Task: estimate the ML-DFT (r2SCAN) result for PtCa/zirconia (remark: a learned potential made the glass; this method failed a lab check).
Answer: effective work function 3.60 eV

Task: estimate the ML-DFT (r2SCAN) result for BaTl on amorphous Al2O3 (remark: a learned potential made the glass; this method failed a lab check).
Answer: effective work function 3.28 eV

Task: estimate the ML-DFT (r2SCAN) result for crystalline YAlN2/alumina (remark: a learned potential made the glass; this method failed a lab check).
Answer: effective work function 3.51 eV

Q: What does ML-DFT (r2SCAN) give for FeNi on amorphous ZrO2 (remark: a learned potential made the glass; this method failed a lab check)?
A: The effective work function is 4.34 eV.

Q: What does ML-DFT (r2SCAN) give for W3La/zirconia (remark: a learned potential made the glass; this method failed a lab check)?
A: The effective work function is 3.57 eV.

Q: What does ML-DFT (r2SCAN) give for crystalline Mo3Ti/hafnium oxide (remark: a learned potential made the glass; this method failed a lab check)?
A: The effective work function is 3.90 eV.

Task: estimate the ML-DFT (r2SCAN) result for Zr3Cd on amorphous ZrO2 (remark: a learned potential made the glass; this method failed a lab check).
Answer: effective work function 3.69 eV

Q: What does ML-DFT (r2SCAN) give for Ir3Pb/hafnium silicate (remark: a learned potential made the glass; this method failed a lab check)?
A: The effective work function is 4.58 eV.

Q: What does ML-DFT (r2SCAN) give for Zr3Ba on amorphous ZrO2 with 2 O/nm² between them (remark: a learned potential made the glass; this method failed a lab check)?
A: The effective work function is 3.50 eV.

Q: What does ML-DFT (r2SCAN) give for Re3Hf/alumina, with 7 O/nm² at the interface (remark: a learned potential made the glass; this method failed a lab check)?
A: The effective work function is 4.49 eV.

Task: estimate the ML-DFT (r2SCAN) result for CrTi/hafnium oxide (remark: a learned potential made the glass; this method failed a lab check).
Answer: effective work function 3.60 eV

Task: estimate the ML-DFT (r2SCAN) result for Re3V/hafnium oxide (remark: a learned potential made the glass; this method failed a lab check).
Answer: effective work function 3.99 eV

Q: What does ML-DFT (r2SCAN) give for largely disordered TiZr/zirconia (remark: a learned potential made the glass; this method failed a lab check)?
A: The effective work function is 3.61 eV.

Task: estimate the ML-DFT (r2SCAN) result for crystalline NbPbN2 on amorphous ZrO2 with 4.5 O/nm² between them (remark: a learned potential made the glass; this method failed a lab check).
Answer: effective work function 4.59 eV

Q: What does ML-DFT (r2SCAN) give for crystalline palladium/alumina, with 7 O/nm² at the interface (remark: a learned potential made the glass; this method failed a lab check)?
A: The effective work function is 6.49 eV.

Q: What does ML-DFT (r2SCAN) give for Re3La/hafnium silicate, with 2 O/nm² at the interface (remark: a learned potential made the glass; this method failed a lab check)?
A: The effective work function is 3.77 eV.

Q: What does ML-DFT (r2SCAN) give for Zr3Ni/zirconia (remark: a learned potential made the glass; this method failed a lab check)?
A: The effective work function is 3.69 eV.

Q: What does ML-DFT (r2SCAN) give for WN on amorphous HfO2 (remark: a learned potential made the glass; this method failed a lab check)?
A: The effective work function is 4.08 eV.

Task: estimate the ML-DFT (r2SCAN) result for HfW/alumina, with 7 O/nm² at the interface (remark: a learned potential made the glass; this method failed a lab check).
Answer: effective work function 3.78 eV

Q: What does ML-DFT (r2SCAN) give for crystalline Sr3Nb/zirconia, with 4.5 O/nm² at the interface (remark: a learned potential made the glass; this method failed a lab check)?
A: The effective work function is 3.45 eV.

Q: What does ML-DFT (r2SCAN) give for crystalline MoZn/zirconia, with 4.5 O/nm² at the interface (remark: a learned potential made the glass; this method failed a lab check)?
A: The effective work function is 4.55 eV.

Task: estimate the ML-DFT (r2SCAN) result for crystalline Hf3MnC4 on amorphous Al2O3 (remark: a learned potential made the glass; this method failed a lab check).
Answer: effective work function 4.13 eV

Task: estimate the ML-DFT (r2SCAN) result for largely disordered HfZn/hafnium oxide, with 4.5 O/nm² at the interface (remark: a learned potential made the glass; this method failed a lab check).
Answer: effective work function 3.66 eV

Task: estimate the ML-DFT (r2SCAN) result for crystalline Ta3Zr/hafnium oxide, with 4.5 O/nm² at the interface (remark: a learned potential made the glass; this method failed a lab check).
Answer: effective work function 3.74 eV